Estimates for ideal, clean interfaces

formula  functional  remark  interface separation energy [J m-2]
monoclinic NbAs2(001) deposited on tetragonal MgTa2O6(101)  estimated r2SCAN+rVV10  this method failed a lab check: work of separation  1.1
I4/m Ti5Se4(110) on F-43m InP(110)  estimated r2SCAN+rVV10  this method failed a lab check: work of separation  0.6
hexagonal Ti2AlN(0001) deposited on hexagonal V2GaC(0001)  estimated r2SCAN+rVV10  -  5.9
orthorhombic TiB(101) deposited on rhombohedral LaCuO2(01-12)  estimated r2SCAN+rVV10  this method failed a lab check: work of separation  2.4